# A fitted model's guesses for possibly hypothetical materials (not simulated directly)

Compound & Method & Remark & Young's modulus [GPa] \\
\hline
SiMgLaON glass (25.8 at.% Si, 11.5 at.% Mg, 3.7 at.% La, 40.2 at.% O and 18.9 at.% N) & ML-r2SCAN+rVV10 & a learned potential made the glass & 122 \\
AlHfON glass (39.8 at.% Al, 4.9 at.% Hf, 26.5 at.% O and 28.7 at.% N) & ML-r2SCAN+rVV10 & a learned potential made the glass & 193 \\
Te-Ag-Se-Nb glass (28 at.% Ag, 28 at.% Se and 8 at.% Nb, balance Te) & ML-r2SCAN+rVV10 & a learned potential made the glass & 31.3 \\
Te-S-Ge glass (32 at.% S and 25 at.% Ge, balance Te) & ML-r2SCAN+rVV10 & a learned potential made the glass & 18.6 \\
amorphous B36Ga64 & ML-r2SCAN+rVV10 & a learned potential made the glass & 96 \\
SiLaON glass (22.6 at.% Si, 16.4 at.% La, 43.3 at.% O and 17.7 at.% N) & ML-r2SCAN+rVV10 & a learned potential made the glass & 94 \\
amorphous Fe41B37Co22 & ML-DFT (r2SCAN) & a learned potential made the glass; the modulus is about 15% above a fully relaxed glass's & 219 \\
Te-Ge-S glass (26 at.% Ge and 14 at.% S, balance Te) & ML-r2SCAN+rVV10 & a learned potential made the glass & 19.9 \\